{"compound": "ThYSrNa4F13", "space_group": "P-62c", "system": "(0001) slab", "method": "ML-DFT-r2SCAN", "ionization energy [eV]": 8.06}
{"compound": "InP (indium monophosphide)", "space_group": "Cm", "system": "(13-2) slab", "method": "ML-r2SCAN+rVV10", "ionization energy [eV]": 5.36}
{"compound": "ScTe5", "space_group": "P-1", "system": "(2-10) slab", "method": "ML-r2SCAN+rVV10", "ionization energy [eV]": 5.03}
{"compound": "Pb3LiSiS4Br3", "space_group": "P6_3", "system": "(10-10) slab", "method": "ML-DFT-r2SCAN", "ionization energy [eV]": 6.13}
{"compound": "LuNb7Si4O27", "space_group": "P21", "system": "(10-2) surface", "method": "ML-r2SCAN+rVV10", "ionization energy [eV]": 7.49}
{"compound": "AuYCs2Cl6", "space_group": "Fm-3m", "system": "(100) slab", "method": "ML-DFT-r2SCAN", "ionization energy [eV]": 5.49}
{"compound": "InLu3Ge2O10", "space_group": "C2", "system": "(101) slab", "method": "ML-DFT-r2SCAN", "ionization energy [eV]": 6.53}
{"compound": "Cd2Mn13I24", "space_group": "P-31c", "system": "(0001) slab", "method": "ML-r2SCAN+U+rVV10", "ionization energy [eV]": 5.72}
{"compound": "TlBiP2S8", "space_group": "P21/c", "system": "(010) surface", "method": "ML-r2SCAN+rVV10", "ionization energy [eV]": 6.30}
{"compound": "Sc3Ge6N11", "space_group": "P4bm", "system": "(001) surface", "method": "ML-r2SCAN+rVV10", "ionization energy [eV]": 5.06}
{"compound": "Bi2AlSe4Br", "space_group": "C2/m", "system": "(20-1) surface", "method": "ML-r2SCAN+D4", "ionization energy [eV]": 6.18}
{"compound": "Li2PbMgO4", "space_group": "I-4m2", "system": "(100) surface", "method": "ML-DFT-r2SCAN", "ionization energy [eV]": 5.82}
{"compound": "SnK2S2", "space_group": "P2_1/c", "system": "(010) slab", "method": "ML-r2SCAN+rVV10", "ionization energy [eV]": 3.58}
{"compound": "MgKPS", "space_group": "R-3m", "system": "(0001) slab", "method": "ML-DFT-r2SCAN", "ionization energy [eV]": 1.55}
{"compound": "Bi2Ba3O", "space_group": "Pbam", "system": "(010) slab", "method": "ML-r2SCAN+rVV10", "ionization energy [eV]": 1.71}
{"compound": "NbMgKO4", "space_group": "P2_1", "system": "(001) slab", "method": "ML-DFT-r2SCAN", "ionization energy [eV]": 5.48}